Output of a DFT surrogate for possibly hypothetical materials (not simulated directly):

Calculations on BaSrCeZrS6 (space group P21) (temperature: 300) with ML-r2SCAN yield a directionally averaged lattice thermal conductivity κl at 300 K for a monoisotopic composition (Peierls–Boltzmann equation, r2SCAN) of 1.12 W/m-K.

With ML-r2SCAN, we obtain for the (010) surface of ZnInGeAs3 (space group C222) a work function of 4.76 eV.